ML-r2SCAN+rVV10 predicts that Sn(100) on La2SiO5(−101) (X1 oxyorthosilicate structure) (remark: this method failed a lab check) has a work of adhesion (limited to the metal's work of cohesion) of 0.59 J/m².
ML-r2SCAN+rVV10 gives Zn(0001) on Pt2Si(100) (ThH2 structure) (remark: this method failed a lab check) a work of adhesion (limited to the metal's work of cohesion) of 1.13 J/m².
ML-r2SCAN+rVV10 gives In(101) on top of rhenium diboride-structured ReB₂(101̄0) (remark: this method failed a lab check) a work of adhesion (limited to the metal's work of cohesion) of 1.04 J/m².
ML-r2SCAN+rVV10 predicts that Ni(001) on LaGaO3(120) (orthorhombic perovskite structure) (remark: this method failed a lab check) has a work of adhesion (limited to the metal's work of cohesion) of 1.77 J/m².
ML-r2SCAN+rVV10 gives Cd(0001) on top of olivine-structured Mg₂SiO₄(100) (remark: this method failed a lab check) a work of adhesion (limited to the metal's work of cohesion) of 0.66 J/m².
ML-r2SCAN+rVV10 gives RuAl(110) on top of SiO₂(111) (α-cristobalite type) (remark: this method failed a lab check) a work of adhesion (limited to the metal's work of cohesion) of 0.85 J/m².
ML-r2SCAN+rVV10 gives Rh(001) on top of cubic perovskite-structured SrVO₃(110) (remark: this method failed a lab check) a work of adhesion (limited to the metal's work of cohesion) of 1.81 J/m².
ML-r2SCAN+rVV10 predicts that K(110) on top of Nb-terminated aluminium diboride-structured NbB₂(0001) (remark: this method failed a lab check) has a work of adhesion (limited to the metal's work of cohesion) of 0.267 J/m².
ML-r2SCAN+rVV10 predicts that Ni(111) on top of X1 oxyorthosilicate-structured La₂SiO₅(100) (remark: this method failed a lab check) has a work of adhesion (limited to the metal's work of cohesion) of 1.18 J/m².
ML-r2SCAN+rVV10 gives K(110) on top of C40-structured TaSi₂(101̄1) (remark: this method failed a lab check) a work of adhesion (limited to the metal's work of cohesion) of 0.257 J/m².
ML-r2SCAN+rVV10 gives Co(0001) on top of Re-terminated rhenium diboride-structured ReB₂(0001) (remark: this method failed a lab check) a work of adhesion (limited to the metal's work of cohesion) of 4.94 J/m².
ML-r2SCAN+rVV10 predicts that NiAl(110) on top of zircon-structured ScPO₄(100) (remark: this method failed a lab check) has a work of adhesion (limited to the metal's work of cohesion) of 0.58 J/m².
ML-r2SCAN+rVV10 gives Ca(111) on top of rock salt-structured ZrN(110) (remark: this method failed a lab check) a work of adhesion (limited to the metal's work of cohesion) of 1.10 J/m².
ML-r2SCAN+rVV10 gives Pb(001) on top of thortveitite-structured Sc₂Si₂O₇(111) (remark: this method failed a lab check) a work of adhesion (limited to the metal's work of cohesion) of 0.363 J/m².
ML-r2SCAN+rVV10 predicts that Pb(001) on top of TiO₂(101) (rutile type) (remark: this method failed a lab check) has a work of adhesion (limited to the metal's work of cohesion) of 0.477 J/m².
ML-r2SCAN+rVV10 predicts that V(110) on top of berlinite-structured GaPO₄(011̄2) (remark: this method failed a lab check) has a work of adhesion (limited to the metal's work of cohesion) of 2.38 J/m².